Machine-learning estimates, not calculations

[ML-estimated r2SCAN+rVV10] marcasite-type NiSb2(101)/hexagonal C(0001): work of separation = 0.32 J m-2
[ML-estimated r2SCAN+rVV10] 3C-Ag(111)/hexagonal PdTe(0001): work of separation = 1.89 J m-2
[ML-estimated r2SCAN+rVV10] L12 TmIn3(100)/tetragonal ZrSiS(001): work of separation = 1.13 J m-2
[ML-estimated r2SCAN+rVV10] MgCu2-type YNi2(111)/TaN(11-20) (P-6m2): work of separation = 3.78 J m-2
[ML-estimated r2SCAN+rVV10] cubic PrH2(111)/trigonal MgAl2C2(0001) (remark: this method failed a lab check: work of separation): work of separation = 1.12 J m-2
[ML-estimated r2SCAN+rVV10] P-6m2 WC(10-10) on Fm-3m Pd(111): work of separation = 4.31 J m-2
[ML-estimated r2SCAN+rVV10] tetragonal Nb5Se4(110)/scheelite ZrGeO4(001) (remark: this method failed a lab check: work of separation): work of separation = 0.94 J m-2
[ML-estimated r2SCAN+rVV10] orthorhombic SiS2(100)/trigonal MgCl2(0001): work of separation = 0.11 J m-2
[ML-estimated r2SCAN+rVV10] CuAu-type NbIr(101)/orthorhombic Sn2S3(001) (remark: this method failed a lab check: work of separation): work of separation = 2.08 J m-2
[ML-estimated r2SCAN+rVV10] P63/mcm Ti5Si3(10-11) on Pbcn Mo2C(101): work of separation = 4.57 J m-2
[ML-estimated r2SCAN+rVV10] P6/mmm ThIr5(0001) on Fm-3m PtIn2(111): work of separation = 3.09 J m-2
[ML-estimated r2SCAN+rVV10] tetragonal MoO2(101)/hexagonal BaAg5(0001): work of separation = 1.68 J m-2
[ML-estimated r2SCAN+rVV10] Pm-3m MgPd(100) on P42/mnm MgF2(110) (remark: this method failed a lab check: work of separation): work of separation = 0.89 J m-2
[ML-estimated r2SCAN+rVV10] hexagonal La(0001)/tetragonal Nb21S8(100): work of separation = 2.53 J m-2
[ML-estimated r2SCAN+rVV10] tetragonal SnO2(110)/monoclinic GeS2(001): work of separation = 0.23 J m-2
[ML-estimated r2SCAN+rVV10] hexagonal ZrB2(11-20)/anti-K2NiF4-type Ca4Bi2O(001) (remark: this method failed a lab check: work of separation): work of separation = 1.34 J m-2